Output of a DFT surrogate (not simulated directly).

Calculations on the Zr2CaSi4 (001) surface (No. 71) with ML-r2SCAN yield a work function of 2.44 eV.

With ML-r²SCAN+rVV10, we obtain for the interchange of one Hg atom and one Se atom in mercuric selenide (No. 154) (charge: 0) an energy to exchange two nearby atoms of 2.16 eV.

With ML-r2SCAN, we obtain for amorphous Hf34La29Zr24Au13 oxide (remark: a learned potential made the glass) a static dielectric constant of 22.2.

Calculations on Au9Co4Zn3La10Ca (No. 174) with ML-r2SCAN yield a resistivity at 300 K of 135 μΩ cm.

With ML-r²SCAN+D3, we obtain for amorphous Si0.15Sb0.06C0.61Se0.18 (remark: a learned potential made the glass) a formation energy of -0.77 eV/atom.

With ML-r²SCAN+rVV10 with HSE06 band edges, we obtain for the rock-salt TbN(100)/orthorhombic Rb2PtS2(001) heterojunction (remark: 4f levels left out) a valence offset (film less substrate) of 0.11 eV.

Calculations on c-BN(001) contacted by ZrCu5 with ML-r2SCAN yield an interface energy of 3.28 J/m².

Calculations on Re(0001) in contact with Sn-ended SrSnO3(010) with ML-r²SCAN+rVV10 (remark: this method failed a lab check) yield a work of separation of 2.39 J/m².

With ML-r2SCAN, we obtain for Sr2TiIr8Ge6Si2Bi (No. 123) a shear modulus of 68 GPa.

With ML-r²SCAN+rVV10, we obtain for hexagonal Nb3Te4(10-10) on a tetragonal NaMgAs(001) substrate (remark: this method failed a lab check) a work of separation of 0.67 J/m².

Calculations on amorphous Bi0.45Zr0.42Ti0.13O1.775 with ML-r2SCAN (remark: a learned potential made the glass) yield a static dielectric constant of 25.7.

With ML-r²SCAN+rVV10 with HSE06 band edges, we obtain for cubic NiAl(111)/tetragonal YPO4(110) (remark: this method failed a lab check) an electron barrier of 2.61 eV.